Machine-learning estimates, not calculations

Task: estimate the surrogate HSE result for the N-La pair (NO–LaCu) in cuprite Cu2O.
Answer: pairing energy (> 0 is attractive) for neutral defects 1.65 eV

Task: estimate the ML-HSE result for the Ni-Mg pair (Ni_{i}–Mg_{Hf}) in ferroelectric orthorhombic HfO2 (remark: shallow levels aren't counted).
Answer: ε(3+/2+) − Ev 0.51 eV